ML estimates for materials that may not exist:

According to ML-r²SCAN+rVV10, triclinic C8H18N3SeP [P-1] has an elastic constant (C12) of 6 GPa. At the ML-r2SCAN level, hexagonal Sr6Zr2Ge3N10 [P63/m] shows an electron mass (in the ab plane) of 1.31 m_e. According to ML-r2SCAN, monoclinic Ca2OsO5 [C2/c] has a largest atomic moment of 0.78 μB. At the ML-r²SCAN shifted to the HSE06 gap level, monoclinic Sc2Zr2O7 [P21/c] shows an onset of direct absorption at 1 per μm of 5.91 eV. At the ML-r2SCAN level, Rh8Ni3 [C2/m] shows a magnetisation of 0.434 T. At the ML-r2SCAN level, orthorhombic Rb2ZrH6 [Ama2] shows a universal anisotropy index of 0.49. At the ML-r2SCAN level, Pu2Se3 [I-43d] shows an interband ε2 (5 eV) of 8.6. According to ML-r2SCAN, tetragonal Ca2Au3Al4As [P-4m2] has an interband ε2 (0.5 eV) of 81.